| compound | symmetry | theory | maximum effective transverse piezoelectric coefficient e_31,f [C/m²] |
|---|---|---|---|
| ordered CuAl0.5Ga0.5TeSe | No. 5 | ML-r²SCAN+rVV10 and r²SCAN | 0.044 |
| MnZnSrF6 | No. 149 | ML-r²SCAN+U and HSE06 | 0.126 |
| Mn12Te3Se8S | No. 41 | ML-DFT (r2SCAN) | 0.133 |
| Pb5SnAl6O16 | No. 217 | ML-DFT (r2SCAN) | 0.49 |
| YCuTe2 | Ima2 | ML-r²SCAN+rVV10 and r²SCAN | 0.58 |
| SnAu2CaS4 | No. 23 | ML-r²SCAN+rVV10 and r²SCAN | 0.87 |
| WOBr4 | No. 79 | ML-r²SCAN+rVV10 and r²SCAN | 0.37 |
| Al3AsSe3 | No. 21 | ML-r²SCAN+rVV10 and r²SCAN | 0.125 |
| Cs2Sb12Te3Se16 | No. 19 | ML-r²SCAN+rVV10 and r²SCAN | 0.282 |
| Be2SSe | P-4m2 | ML-DFT (r2SCAN) | 0.291 |
| Sc4EuO7 | No. 31 | ML-r²SCAN and HSE06 | 0.85 |
| SnMnTaSrO6 | No. 1 | ML-r²SCAN+U and HSE06 | 1.07 |
| CuGaSiSe4 | I-4 | ML-DFT (r2SCAN) | 0.110 |
| Zn2BiAgF8 | No. 97 | ML-r²SCAN and HSE06 | 0.137 |
| VScSr2O6 | No. 36 | ML-DFT (r2SCAN) | 0.315 |
| K3Ga6O10Br | R3m | ML-DFT (r2SCAN) | 0.288 |
| ordered CdSn0.5Ge0.5P2 | No. 82 | ML-r²SCAN+rVV10 and r²SCAN | 0.129 |
| YAgS2 | P3m1 | ML-DFT (r2SCAN) | 0.75 |
| Mo2Ag6O7AtF3 | No. 156 | ML-DFT (r2SCAN) | 0.215 |
| K2Sr2C3O9 | No. 146 | ML-DFT (r2SCAN) | 0.59 |
| ordered ZrSi0.75Sn0.25SeO3 | No. 36 | ML-r²SCAN+rVV10 and r²SCAN | 0.40 |
| InYSr2S5 | No. 36 | ML-DFT (r2SCAN) | 0.304 |
| Th3N4 | No. 220 | ML-DFT (r2SCAN) | 1.31 |
| Ga4B6O15 | R3 | ML-DFT (r2SCAN) | 0.291 |
| Sr3Si6O9N4 | No. 143 | ML-DFT (r2SCAN) | 0.335 |
| WRb2SiN4 | No. 216 | ML-DFT (r2SCAN) | 0.263 |
| V3Ba2O8 | No. 173 | ML-r²SCAN+U and HSE06 | 0.73 |
| Al4SF11 | P1 | ML-r²SCAN+U and HSE06 | 0.282 |
| MgSiAs2 | No. 122 | ML-DFT (r2SCAN) | 0.187 |
| ordered CaSn0.5Si0.5P2 | No. 82 | ML-DFT (r2SCAN) | 2.06 |
| GaBiMg2S5 | No. 36 | ML-r²SCAN+rVV10 and r²SCAN | 0.54 |
| InMnSm3S7 | No. 173 | ML-r²SCAN and HSE06 | 0.56 |